Surrogate-model predictions

With ML-r2SCAN+rVV10, we obtain for the cubic ScF₃(110)/tetragonal RuIn₃(101) interface an ideal work of separation (W_sep) of 0.5 J/m2.
With ML-r2SCAN+rVV10, we obtain for Pb(111) on HfO2(111) (baddeleyite structure) (remark: this method failed a lab check: a work of adhesion's change between two substrates) a separation work of 0.5 J/m2.
With ML-r2SCAN+rVV10, we obtain for the hexagonal Nb₂AlC(0001)/rhombohedral Zr₃O(10-11) interface an ideal work of separation (W_sep) of 3.4 J/m2.
Calculations on the trigonal Sc₂C(01-11)/B₂₇-TiB(210) interface with ML-r2SCAN+rVV10 yield an ideal work of separation (W_sep) of 3.1 J/m2.
With ML-r2SCAN+rVV10, we obtain for Pm-3m TiTc(100) on Cmcm ScGe(111) an ideal work of separation (W_sep) of 3.6 J/m2.
Calculations on the perovskite CaSnO₃(010)/trigonal SrZn₂P₂(10-11) interface with ML-r2SCAN+rVV10 yield an ideal work of separation (W_sep) of 1.3 J/m2.
Calculations on the cubic TiIr₃(100)/orthorhombic Sr₂In₂O₅(100) interface with ML-r2SCAN+rVV10 (remark: this method failed a lab check: work of separation) yield an ideal work of separation (W_sep) of 3 J/m2.
With ML-r2SCAN+rVV10, we obtain for the tetragonal Nb₃B₂(100)/orthorhombic Te₂SO₇(010) interface (remark: this method failed a lab check: work of separation) an ideal work of separation (W_sep) of 1.5 J/m2.
With ML-r2SCAN+rVV10, we obtain for the orthorhombic CoB(001)/tetragonal Zr₂Ni(110) interface an ideal work of separation (W_sep) of 5.1 J/m2.
With ML-r2SCAN+rVV10, we obtain for the kesterite Cu₂ZnSnS₄(001)/orthorhombic ZnGeN₂(010) interface an ideal work of separation (W_sep) of 1.4 J/m2.
With ML-r2SCAN+rVV10, we obtain for P63/mmc Ho(0001) on P6/mmm YSi2(10-10) an ideal work of separation (W_sep) of 2.8 J/m2.
With ML-r2SCAN+rVV10, we obtain for P21/m TaSe3(10-1) on P63mc InN(0001)A (remark: this method failed a lab check: work of separation) an ideal work of separation (W_sep) of 0.8 J/m2.
Calculations on the hexagonal FeSn(0001)/cubic ScPtSb(110) interface with ML-r2SCAN+rVV10 (remark: this method failed a lab check: work of separation) yield an ideal work of separation (W_sep) of 2 J/m2.
With ML-r2SCAN+rVV10, we obtain for the cubic ScS(100)/zinc-blende AlSb(110) interface (remark: this method failed a lab check: work of separation) an ideal work of separation (W_sep) of 0.6 J/m2.
With ML-r2SCAN+rVV10, we obtain for R-3m Bi(0001) on F-43m AlP(100) (remark: this method failed a lab check: work of separation) an ideal work of separation (W_sep) of 0.5 J/m2.
With ML-r2SCAN+rVV10, we obtain for the cubic ZrRu(100)/tetragonal CoSn₂(110) interface an ideal work of separation (W_sep) of 3.5 J/m2.
With ML-r2SCAN+rVV10, we obtain for the L21 Co₂FeAl(111)/hexagonal NbN(10-10) interface an ideal work of separation (W_sep) of 2.8 J/m2.
Calculations on Fm-3m KI(100) on P21/c TaON(100) with ML-r2SCAN+rVV10 yield an ideal work of separation (W_sep) of 0.6 J/m2.
Calculations on the hexagonal Nb₄AlC₃(0001)/orthorhombic Ta₅B₆(010) interface with ML-r2SCAN+rVV10 yield an ideal work of separation (W_sep) of 6 J/m2.
With ML-r2SCAN+rVV10, we obtain for I4/mmm Tb2O2Te(102) on I4/mcm TlSe(100) an ideal work of separation (W_sep) of 0.5 J/m2.
Calculations on the Pt-ended PtCoO₂(0001) (delafossite structure)–Sr(001) interface with ML-r2SCAN+rVV10 (remark: this method has passed no lab check, and failed one on pairs that react) yield a separation work of 3.3 J/m2.
With ML-r2SCAN+rVV10, we obtain for the hexagonal Pd₂Si(10-10)/tetragonal BaAl₂Te₄(100) interface (remark: this method failed a lab check: work of separation) an ideal work of separation (W_sep) of 0.8 J/m2.
Calculations on the γ′-Cu₃Al(001)/tetragonal Ba₂OTe(001) interface with ML-r2SCAN+rVV10 (remark: this method failed a lab check: work of separation) yield an ideal work of separation (W_sep) of 0.8 J/m2.
With ML-r2SCAN+rVV10, we obtain for the perovskite LaRhO₃(001)/sulvanite-type Cu₃VSe₄(110) interface an ideal work of separation (W_sep) of 1.3 J/m2.